These calculated values have been blurred a little, so none is exact.

For the Cu interstitial at the interface between the Si layer and the underlying Si0.75Ge0.25(001) (1.66×10¹⁴ cm⁻²) (remark: the alloy is an ordered stand-in), the interfacial segregation energy (Si bulk reference) at the approximate HSE level of theory is about 0.0 eV.
For the Re–vacancy pair moving on the Ag sublattice in fcc silver (remark: The lowest form has the vacancy as far from the guest as the definition allows, so they may repel, and be kept together only by the definition), the single-vacancy formation energy expected from approximate r²SCAN is about 0.92 eV.
Evaluating the migration energy (Em) for three-dimensional transport for interstitial Cr diffusion in zinc blende cadmium telluride (+1 charge state, unpaired electrons: 5) (remark: The lowest form's or the saddle's largest moves, in the smaller cell and then in HSE06, add up to over 0.8 Å, so HSE06's value is less sure) with approximate HSE gives 0.3 eV.
The pairing energy (isolated defects minus complex) for (Ga_Zr–F_i)^{•} from Ga_Zr^{×} + F_i^{•} obtained with approximate HSE for Ga on Zr's site next to interstitial F in monoclinic ZrO2 (P21/c) (remark: Ga_Zr–F_i(+1) can rearrange into a lower defect; a lower state of Ga_Zr–F_i(+1) may be missing; F_i(+1) can rearrange into a lower defect; F_i can rearrange into a lower defect) is 2.09 eV.
Estimated (2+/1+) thermodynamic transition level below the conduction band edge for Au on Si's site next to P on Si's site in diamond cubic Si (Fd-3m) (remark: at or just beyond a band edge in HSE06) (approximate HSE): 1.22 eV.
The short answer is that the approximate HSE impurity transfer energy from bulk GaN to bulk Al0.25Ga0.75N for Be in place of Al or Ga at the interface of Al0.25Ga0.75N on GaN(0001) (2.85×10¹⁴ per cm²) is about -0.07 eV.
Estimated pairing energy (isolated defects minus complex) for (Vac_Si–H_i)′ from Vac_Si′′ + H_i^{•} for a Si vacancy defect next to a H interstitial defect in beta-silicon nitride (remark: the host may rearrange around v_Si–H_i(-1); v_Si can rearrange into a lower defect) (approximate PBE0): about 3.08 eV.
The approximate r²SCAN functional places the (3+/2+) thermodynamic transition level above the valence band edge for N on the O site next to a F interstitial defect in monoclinic hafnium oxide (remark: N_O–F_i(+3) can rearrange into a lower defect; the host may rearrange around N_O–F_i(+3); N_O–F_i(+2) can rearrange into a lower defect; the host may rearrange around N_O–F_i(+2); N_O–F_i can rearrange into a lower defect) at about 0.43 eV.
Result for Ga0.0625Al0.9375P/GaSb0.125P0.875 (substrate: AlP(001)), approximate HSE06 with spin–orbit coupling level, valence band offset ΔEv (positive if lower in GaP0.875Sb0.125): about -0.97 eV.
For Ge in place of Ga or In at the interface of In0.5Ga0.5P on GaAs(001) (1.56×10¹⁴ per cm²), the ΔE (substituting for Ga in bulk In0.5Ga0.5P, relative to the main interface site) at the approximate r²SCAN level of theory is 0.12 eV.
The pairing energy (isolated defects minus complex) for (Mg_Al–N_O)^{×} from Mg_Al′ + N_O^{•} that approximate r²SCAN assigns to Mg on the Al site next to N on the O site in theta-alumina is 0.36 eV.
